Output of a DFT surrogate for known or invented materials (not first-principles results):

Calculations on the TiN(001)/Hf-terminated HfB2(0001) interface with ML-r²SCAN+rVV10 (remark: this method failed a lab check) yield a work of separation (WoS) of 2.90 J/m2.

With ML-r²SCAN+rVV10, we obtain for the In(101)/CaSnO3(001) interface (remark: this method failed a lab check) a work of separation (WoS) of 1.00 J/m2.

With ML-r²SCAN+rVV10, we obtain for the Au(001)/Al-terminated Nb2AlC(0001) interface (remark: this method failed a lab check) a work of separation (WoS) of 3.51 J/m2.

Calculations on the Li(110)/tungsten carbide-type TaN(10−10) interface with ML-r²SCAN+rVV10 (remark: this method failed a lab check) yield a work of separation (WoS) of 2.13 J/m2.

Calculations on Rh(001) on RuB2(110) (ruthenium diboride structure) with ML-r²SCAN+rVV10 (remark: this method failed a lab check) yield a work of separation (WoS) of 4.96 J/m2.

With ML-r²SCAN+rVV10, we obtain for the CuZn(110)/Hf-terminated HfB2(0001) interface (remark: this method failed a lab check) a work of separation (WoS) of 4.03 J/m2.

Calculations on the RuAl(110)/TiSi-terminated Ti5Si3(0001) interface with ML-r²SCAN+rVV10 (remark: this method failed a lab check) yield a work of separation (WoS) of 3.99 J/m2.

With ML-r²SCAN+rVV10, we obtain for the Ru(0001)/MgO(110) interface (remark: this method failed a lab check) a work of separation (WoS) of 2.16 J/m2.

With ML-r²SCAN+rVV10, we obtain for the Cu(001)/anatase-type TiO2(001) interface (remark: this method failed a lab check) a work of separation (WoS) of 1.20 J/m2.

Calculations on Al(001) on CaTiO3(100) (orthorhombic perovskite structure) with ML-r²SCAN+rVV10 (remark: this method failed a lab check) yield a work of separation (WoS) of 1.26 J/m2.

With ML-r²SCAN+rVV10, we obtain for the Sn(100)/HfC(001) interface (remark: this method failed a lab check) a work of separation (WoS) of 1.41 J/m2.

Calculations on the Nb(110)/tungsten carbide-type TaN(10−10) interface with ML-r²SCAN+rVV10 (remark: this method failed a lab check) yield a work of separation (WoS) of 3.82 J/m2.

With ML-r²SCAN+rVV10, we obtain for the Ba(110)/CoSi(110) interface (remark: this method failed a lab check) a work of separation (WoS) of 2.04 J/m2.

Calculations on the Ir(111)/VB(101) interface with ML-r²SCAN+rVV10 (remark: this method failed a lab check) yield a work of separation (WoS) of 5.01 J/m2.

Calculations on Pt(001) on YAlO3(001) (orthorhombic perovskite structure) with ML-r²SCAN+rVV10 (remark: this method failed a lab check) yield a work of separation (WoS) of 1.66 J/m2.

Calculations on Pd(111) on W2B(101) (CuAl2 structure) with ML-r²SCAN+rVV10 (remark: this method failed a lab check) yield a work of separation (WoS) of 4.90 J/m2.